Properties predicted by machine learning for possibly hypothetical materials.

Compound & Symmetry & Functional & Remark & Estimated E_gap [eV] \\
\hline
monoclinic Ta3Te2O2 & C2/m & ML-HSE06 hybrid DFT & - & 0.00 \\
CuKTeS & I212121 & ML-DD-RSH-CAM with spin-orbit coupling & - & 1.41 \\
orthorhombic ruthenium diselenide & Pnnm & ML-HSE06 hybrid DFT & - & 1.39 \\
monoclinic Fr3VO2(SO4)2 & P2/c & ML-HSE06 hybrid DFT & - & 4.74 \\
orthorhombic RbAsSeS5 & Pmn21 & ML-HSE06 hybrid DFT & - & 2.72 \\
Cu3MoN4 & Cm & ML-HSE06 hybrid DFT & - & 0.08 \\
CuGaHfSe3 & Cmcm & ML-HSE06 hybrid DFT & - & 1.01 \\
triclinic Bi16TiO19(SeO3)7 & P1 & ML-HSE06 hybrid DFT & - & 3.77 \\
rhombohedral NaSbSe2 & R-3 & ML-HSE06 hybrid DFT & - & 1.76 \\
trigonal K5Na3Bi2Cl12 & P-3 & ML-HSE06 hybrid DFT & - & 2.99 \\
orthorhombic RbInAsTe & Cmcm & ML-GW (G0W0 from HSE06) & - & 1.70 \\
triclinic C11H9NO2 & P-1 & ML-HSE06 hybrid DFT & - & 3.29 \\
monoclinic C4H4FN3O & P21/c & ML-HSE06 hybrid DFT & - & 4.54 \\
tetragonal potassium hexafluoroyttrate & I4/mmm & ML-HSE06 hybrid DFT & - & 8.04 \\
rhombohedral Y3SbTe3 & R3c & ML-HSE06 with spin-orbit coupling & - & 0.53 \\
monoclinic BAsO3Se & P21 & ML-HSE06 hybrid DFT & - & 3.06 \\
BaZnSi3P4 & P63cm & ML-HSE06 hybrid DFT & - & 1.00 \\
BaCaLa2Se4 & P2/m & ML-HSE06 hybrid DFT & - & 0.00 \\
cubic RbK7P8O24 & Pm-3m & ML-HSE06 hybrid DFT & - & 6.53 \\
rhombohedral Al4Ga3RuF24 & R-3 & ML-HSE06 hybrid DFT & - & 3.26 \\
monoclinic TlFeO2 & P21 & ML-HSE06 hybrid DFT & - & 3.22 \\
Tl2HgCsTe4 & I-42m & ML-HSE06 hybrid DFT & - & 0.00 \\
tetragonal LiBaMgInSe4 & I-4 & ML-GW (G0W0 from HSE06) & - & 3.71 \\
rhombohedral Tl3Er7Fe6O24 & R-3 & ML-HSE06 hybrid DFT & 4f levels left out & 2.80 \\